Rough figures, taken from calculations and perturbed at random.

Here the E(0/-1) - E_VBM for C on N's site next to O on N's site in β-Si3N4 (P63/m) (remark: C_N–O_N(-1) has rearranged away from the named sites; the host may rearrange around C_N–O_N(-1)) is given by approximate HSE06 as 4.5 eV.
Checked the approximate r2SCAN+rVV10 with HSE06 band edges conduction-band edge of GaN above that of Ta3N5 for a hexagonal GaN(11-20)/Ta3N5(110) stack and got about 0.58 eV.
The approximate r2SCAN result for the E(-2/-3) - E_VBM of the vacancy-oxygen pair (V_Mo–O_S) in molybdenite (molybdenum disulphide) (No. 194) (remark: O_S–v_Mo(-3) may not be converged; at or just beyond a band edge in HSE06) is 1.0 eV.
Entry for a rhombohedral Al2O3(0001)/SiC2N4(111) stack: approximate r2SCAN+rVV10 with HSE06 band edges conduction-band edge of Al2O3 above that of SiC2N4 = 2.20 eV.
Note on ScAs(100) on Sb2S3(100) (remark: this method failed a lab check: work of separation): ideal work of separation (W_sep) with approximate r2SCAN+rVV10 is 1.1 J m⁻².
If approximate r2SCAN with hybrid band edges is used for a 4H-SiC channel with an a-La0.7Sr0.3O1.35 dielectric (remark: a learned potential made the glass), the resulting hole injection barrier is about 1.46 eV.
This section concerns the hafnium-fluorine pair (Hf_Ge–F_O) in α-quartz germania (remark: F_O–Hf_Ge(-1) has rearranged away from the named sites), whose E_b (positive if bound) for F_O[-1] + Hf_Ge[0] -> (F_O-Hf_Ge)[-1] in approximate PBE0 is 0.63 eV.
The approximate r2SCAN+rVV10 with HSE06 band edges number for the Schottky barrier height for holes of Ga(010)/monolayer SnS (remark: the sheet didn't stay whole; this method failed a lab check: a barrier's change between two contacts, against spectra) is about 1.11 eV.
